Surrogate-model predictions

{"compound": "Pd16S7(110) deposited on Hf3AlN(001)", "method": "ML-estimated r²SCAN+rVV10", "W_sep [J/m^2]": 4.1}
{"compound": "CeO2(111) deposited on Xe(111)", "method": "ML-estimated r²SCAN+rVV10", "W_sep [J/m^2]": 0.2}
{"compound": "Fm-3m TiN(100) on P4/mmm MnGa(001)", "method": "ML-estimated r²SCAN+rVV10", "W_sep [J/m^2]": 2.5}
{"compound": "Y(0001) in contact with MoB(110)", "method": "ML-estimated r²SCAN+rVV10", "remark": "this method has passed no lab check, and failed one on pairs that react", "W_sep [J/m^2]": 3.5}
{"compound": "BiTi8O7(010) deposited on TmMg(110)", "method": "ML-estimated r²SCAN+rVV10", "W_sep [J/m^2]": 2.3}
{"compound": "YRh2(111) deposited on KLaTe2(0001)", "method": "ML-estimated r²SCAN+rVV10", "remark": "this method failed a lab check: work of separation", "W_sep [J/m^2]": 1.2}
{"compound": "Bi2O3(010) deposited on rhombohedral Ga2O3(01-12)", "method": "ML-estimated r²SCAN+rVV10", "W_sep [J/m^2]": 0.6}
{"compound": "PdCoO2(01-15) deposited on LaCuO2(01-12)", "method": "ML-estimated r²SCAN+rVV10", "remark": "this method failed a lab check: work of separation", "W_sep [J/m^2]": 1.3}
{"compound": "Ni3Ge(100) deposited on rhombohedral Al2O3(01-12)", "method": "ML-estimated r²SCAN+rVV10", "remark": "this method failed a lab check: work of separation", "W_sep [J/m^2]": 2}
{"compound": "Fd-3m Si(100) on R-3m Ca2AsI(10-14)", "method": "ML-estimated r²SCAN+rVV10", "W_sep [J/m^2]": 1}
{"compound": "C2/c Pd5B2(100) on P21/c LaTaO4(100)", "method": "ML-estimated r²SCAN+rVV10", "remark": "this method failed a lab check: work of separation", "W_sep [J/m^2]": 1.1}
{"compound": "ScSi(111) deposited on Y5Si3(10-10)", "method": "ML-estimated r²SCAN+rVV10", "W_sep [J/m^2]": 2.4}
{"compound": "CaZnF4(001) deposited on SmSF(001)", "method": "ML-estimated r²SCAN+rVV10", "W_sep [J/m^2]": 1.1}
{"compound": "ZrN(100) deposited on SiO2(100) [I-42d]", "method": "ML-estimated r²SCAN+rVV10", "remark": "this method failed a lab check: work of separation", "W_sep [J/m^2]": 2.1}
{"compound": "P-3m1 Ag2F(01-11) on F-43m LiAlGe(110)", "method": "ML-estimated r²SCAN+rVV10", "remark": "this method failed a lab check: work of separation", "W_sep [J/m^2]": 2}
{"compound": "Pb(111) on BaO(001) (rock salt structure)", "method": "ML-estimated r²SCAN+rVV10", "remark": "this method failed a lab check: a work of adhesion's change between two substrates", "W_sep [J/m^2]": 0.6}
{"compound": "Nb3Sn(100) deposited on Sr4As2O(001)", "method": "ML-estimated r²SCAN+rVV10", "remark": "this method failed a lab check: work of separation", "W_sep [J/m^2]": 1.4}
{"compound": "Nb3Au(100) deposited on HfRu(110)", "method": "ML-estimated r²SCAN+rVV10", "W_sep [J/m^2]": 4.2}
{"compound": "Fm-3m Cu(100) on Pm-3m Po(100)", "method": "ML-estimated r²SCAN+rVV10", "W_sep [J/m^2]": 1.5}
{"compound": "Be(0001) in contact with BaF2(110)", "method": "ML-estimated r²SCAN+rVV10", "remark": "this method failed a lab check: a work of adhesion's change between two substrates", "W_sep [J/m^2]": 0.3}
{"compound": "Fm-3m Pd(100) on P-6m2 MoP(10-11)", "method": "ML-estimated r²SCAN+rVV10", "W_sep [J/m^2]": 4}
{"compound": "PrMg2(100) deposited on NbO(100)", "method": "ML-estimated r²SCAN+rVV10", "W_sep [J/m^2]": 2.7}
{"compound": "TaP(101) deposited on BaF2(110)", "method": "ML-estimated r²SCAN+rVV10", "remark": "this method failed a lab check: work of separation", "W_sep [J/m^2]": 0.6}
{"compound": "Cu3Au(111) in contact with La-terminated La2SiO5(010)", "method": "ML-estimated r²SCAN+rVV10", "remark": "this method failed a lab check: a work of adhesion's change between two substrates", "W_sep [J/m^2]": 0.9}
{"compound": "WN(10-10) deposited on Gd3GaO6(110)", "method": "ML-estimated r²SCAN+rVV10", "remark": "this method failed a lab check: work of separation", "W_sep [J/m^2]": 0.9}
{"compound": "CoSi2(110) deposited on HfC(100)", "method": "ML-estimated r²SCAN+rVV10", "W_sep [J/m^2]": 2.4}
{"compound": "Mo(110) deposited on NiMnSb(110)", "method": "ML-estimated r²SCAN+rVV10", "W_sep [J/m^2]": 3.5}
{"compound": "Ce(111) on InTaO4(010) (wolframite structure)", "method": "ML-estimated r²SCAN+rVV10", "remark": "this method failed a lab check: a work of adhesion's change between two substrates", "W_sep [J/m^2]": 2.6}
{"compound": "Fm-3m TiC(100) on Fm-3m Co2MnSi(110)", "method": "ML-estimated r²SCAN+rVV10", "W_sep [J/m^2]": 2.8}
{"compound": "CuInSe2(110) deposited on ZnSnAs2(110)", "method": "ML-estimated r²SCAN+rVV10", "W_sep [J/m^2]": 1.3}
{"compound": "Ca(001) in contact with CaO(110)", "method": "ML-estimated r²SCAN+rVV10", "remark": "this method failed a lab check: a work of adhesion's change between two substrates", "W_sep [J/m^2]": 1.4}
{"compound": "Cmc21 MoP2(021) on C2/m NbSb2(10-1)", "method": "ML-estimated r²SCAN+rVV10", "W_sep [J/m^2]": 1.4}